Crystal & Space group & Method & Remark & Result \\
\hline
IrPd$_6$Ge & Fm$\bar{3}$m, cubic & ML-PBEsol & - & heat of formation -0.09 eV atom⁻¹ \\
a-S-Te-As-Sb-Se (32 at.% Te, 14 at.% As, 11 at.% Sb and 9 at.% Se, balance S) & - & ML-r2SCAN+D3 & a learned potential made the glass & ΔE$_f$ -0.02 eV atom⁻¹ \\